Approximate values from a learned model for real and hypothetical materials:

Crystal, Symmetry, Theory, Modulus of elasticity in shear [GPa]
Nb8ZnPtAu3, Pm, ML-r2SCAN meta-GGA, 68
Ba6Mg3PtO11, P-1, ML-r2SCAN meta-GGA, 41
Te7H3I2SiO4, P-1, ML-r2SCAN+rVV10, 8
CaCoTeO5, P-1, ML-r2SCAN+U, 47
VCrAsNO, C2/m, ML-r2SCAN meta-GGA, 72
Mg3In11Cu3Se2S15, P-3m1, ML-r2SCAN meta-GGA, 23
HfVGaC, I-43m, ML-DFT (PBEsol), 105
Na2Mg2C12O12·2H2O, P2_1/c, ML-r2SCAN meta-GGA, 23